Properties predicted by machine learning for materials that may not exist (not first-principles results)

When vacancy-mediated O self-diffusion in rhombohedral MnO2Pt (space group R-3m, #166) (path: the easiest) is calculated with ML-r²SCAN+U on a learned potential's paths, the activation energy for migration is 2.97 eV. We ran ML-r²SCAN on a learned potential's paths on O_i migration in monoclinic NO2Zr5 (space group C2/c, #15) (path: the easiest) and found that its activation energy for migration is 1.94 eV. We ran ML-r²SCAN on a learned potential's paths on vacancy-mediated Ge self-diffusion in orthorhombic zirconium digermanide (ZrGe2) (space group Cmcm, #63) (path: the easiest) and found that its activation energy for migration is 0.27 eV. When vacancy-mediated O self-diffusion in orthorhombic O9Pb3SrTi (space group Pnma, #62) (ion charge: -2, path: the easiest) is calculated with ML-r²SCAN on a learned potential's paths, the activation energy for migration is 0.66 eV. When Zn_i migration in hexagonal AlInO7Zn4 (space group P6_3/mmc, #194) (ion charge: 2, path: the easiest) is calculated with ML-HSE06 on a learned potential's paths, the activation energy for migration is 0.81 eV. We ran ML-r²SCAN on a learned potential's paths on S migration by the vacancy mechanism in Ti4S (space group Cmcm) (path: the easiest) and found that its activation energy for migration is 2.13 eV. We ran ML-r²SCAN+U on a learned potential's paths on Na_i migration in monoclinic DyNaNiO6W (space group P2_1, #4) (ion charge: 2, path: the easiest) and found that its activation energy for migration is 0.39 eV. We ran ML-r²SCAN+U on a learned potential's paths on vacancy-mediated P self-diffusion in monoclinic BaO14P4Ti2 (space group C2/c, #15) (ion charge: 2, path: the easiest) and found that its activation energy for migration is 2.42 eV. When vacancy-mediated Se self-diffusion in rhombohedral Bi4Hf8O2Se6Sr (space group R-3m, #166) (path: the easiest) is calculated with ML-r²SCAN on a learned potential's paths, the activation energy for migration is 1.93 eV. We ran ML-r²SCAN+rVV10 on a learned potential's paths on vacancy-mediated Te self-diffusion in trigonal ScTe2 (space group P-3m1, #164) (path: the easiest) and found that its activation energy for migration is 0.81 eV. When vacancy-mediated K self-diffusion in orthorhombic BrI5K2ORu (space group Pnma, #62) (ion charge: 1, path: the easiest) is calculated with ML-HSE06 on a learned potential's paths, the activation energy for migration is 0.50 eV. When Ca_i migration in orthorhombic CaN4Sr2W (space group Fddd, #70) (ion charge: 2, path: the easiest) is calculated with ML-HSE06 on a learned potential's paths, the activation energy for migration is 0.67 eV. We ran ML-r²SCAN on a learned potential's paths on Cu_i migration in tetragonal Cu2Ge2Tm (space group I4/mmm, #139) (path: the easiest) and found that its activation energy for migration is 0.28 eV. We ran ML-r²SCAN on a learned potential's paths on vacancy-mediated O self-diffusion in rhombohedral O2RuTaTi4 (space group R3m, #160) (path: the easiest) and found that its activation energy for migration is 2.56 eV. When Tl_i migration in monoclinic BS4Tl3 (space group C2, #5) (ion charge: 2, path: the easiest) is calculated with ML-HSE06 on a learned potential's paths, the activation energy for migration is 0.18 eV. We ran ML-r²SCAN on a learned potential's paths on vacancy-mediated Ca self-diffusion in monoclinic CaO5Ti2 (space group C2/m, #12) (ion charge: 2, path: the easiest) and found that its activation energy for migration is 2.01 eV.